Machine-learning estimates, not calculations

{"formula": "2H-WSe2", "sg": "P63/mmc", "case": "Ga on W's site next to a vacancy of Se", "xc": "surrogate HSE06", "binding energy (positive if they attract) (Ga_W(-3) + v_Se(0) → Ga_W–v_Se(-3)) [eV]": 0.43}